junction between Mg0.25Cd0.75Te and Cd0.9375Hg0.0625Te (substrate: Hg0.0625Cd0.9375Te(001)) / ML-HSE06 with spin–orbit coupling (remark: this method failed a lab check) / conduction-band edge of Hg0.0625Cd0.9375Te above that of Cd0.75Mg0.25Te: -0.31 eV
In0.25Al0.125Ga0.625As/AlAs0.5625Sb0.4375 on GaAs0.5Sb0.5(001) / ML-HSE06 with spin–orbit coupling (remark: this method failed a lab check) / conduction-band edge of AlAs0.5625Sb0.4375 above that of In0.25Al0.125Ga0.625As: 0.63 eV
junction between Ga0.5In0.5As and Al0.4375Ga0.5625As0.25Sb0.75 (substrate: InP(001)) / ML-HSE06 with spin–orbit coupling (remark: this method failed a lab check) / conduction-band edge of Al0.4375Ga0.5625As0.25Sb0.75 above that of In0.5Ga0.5As: 0.98 eV
junction between In0.5Ga0.5As0.0625Sb0.9375 and Ga0.125Al0.875Sb (substrate: InAs(001)) / ML-HSE06 with spin–orbit coupling (remark: this method failed a lab check) / conduction-band edge of Al0.875Ga0.125Sb above that of In0.5Ga0.5As0.0625Sb0.9375: 0.59 eV
junction between In0.125Ga0.875As0.1875Sb0.8125 and Ga0.9375Al0.0625Sb (substrate: InAs0.6875P0.3125(001)) / ML-HSE06 with spin–orbit coupling (remark: this method failed a lab check) / conduction-band edge of Al0.0625Ga0.9375Sb above that of In0.125Ga0.875As0.1875Sb0.8125: 0.32 eV
junction between Ga0.5625Al0.4375N and Al0.9375In0.0625N (substrate: ZnO(10−10)) / ML-HSE06 with spin–orbit coupling (remark: this method failed a lab check) / conduction-band edge of In0.0625Al0.9375N above that of Al0.4375Ga0.5625N: 0.40 eV
junction between Ga0.8125In0.1875As and In0.75Al0.25As0.8125P0.1875 (substrate: In0.05Ga0.95As(001)) / ML-HSE06 with spin–orbit coupling (remark: this method failed a lab check) / conduction-band edge of In0.75Al0.25As0.8125P0.1875 above that of In0.1875Ga0.8125As: 0.06 eV
junction between In0.3125Ga0.6875As0.75Sb0.25 and Hg0.125Zn0.875S0.4375Te0.5625 (substrate: GaSb(001)) / ML-HSE06 with spin–orbit coupling (remark: this method failed a lab check) / conduction-band edge of Hg0.125Zn0.875S0.4375Te0.5625 above that of In0.3125Ga0.6875As0.75Sb0.25: 0.69 eV
junction between Ga0.9375Al0.0625Sb and Al0.4375In0.5625Sb (substrate: GaSb(001)) / ML-HSE06 with spin–orbit coupling (remark: this method failed a lab check) / conduction-band edge of In0.5625Al0.4375Sb above that of Al0.0625Ga0.9375Sb: 0.30 eV
junction between In0.375Ga0.625As0.375Sb0.625 and AlSb0.375As0.625 (substrate: InP(001)) / ML-HSE06 with spin–orbit coupling (remark: this method failed a lab check) / conduction-band edge of AlAs0.625Sb0.375 above that of In0.375Ga0.625As0.375Sb0.625: 0.39 eV
junction between In0.1875Ga0.8125As0.6875Sb0.3125 and In0.0625Al0.9375As0.9375Sb0.0625 (substrate: InP(001)) / ML-HSE06 with spin–orbit coupling (remark: this method failed a lab check) / conduction-band edge of In0.0625Al0.9375As0.9375Sb0.0625 above that of In0.1875Ga0.8125As0.6875Sb0.3125: 0.43 eV
junction between Si0.75Ge0.125Sn0.125 and Sn0.0625Ge0.9375 (substrate: Si(110)) / ML-HSE06 with spin–orbit coupling (remark: this method failed a lab check) / conduction-band edge of Ge0.9375Sn0.0625 above that of Si0.75Ge0.125Sn0.125: 0.20 eV
junction between Al0.0625Ga0.9375As0.125Sb0.875 and GaSb (substrate: InP(001)) / ML-HSE06 with spin–orbit coupling (remark: this method failed a lab check) / conduction-band edge of GaSb above that of Al0.0625Ga0.9375As0.125Sb0.875: 0.08 eV
In0.125Ga0.875As0.9375P0.0625/Al0.625Ga0.375As0.6875Sb0.3125 on InP(001) / ML-HSE06 with spin–orbit coupling (remark: this method failed a lab check) / conduction-band edge of Al0.625Ga0.375As0.6875Sb0.3125 above that of In0.125Ga0.875As0.9375P0.0625: 0.75 eV
junction between In0.0625Al0.5625Ga0.375As and Ge (substrate: GaAs(001)) / ML-HSE06 with spin–orbit coupling (remark: this method failed a lab check) / conduction-band edge of Ge above that of In0.0625Al0.5625Ga0.375As: -0.27 eV
junction between In0.6875Al0.125Ga0.1875As0.875Sb0.125 and In0.6875Al0.3125As0.6875Sb0.3125 (substrate: GaSb(001)) / ML-HSE06 with spin–orbit coupling (remark: this method failed a lab check) / conduction-band edge of In0.6875Al0.3125As0.6875Sb0.3125 above that of In0.6875Al0.125Ga0.1875As0.875Sb0.125: 0.32 eV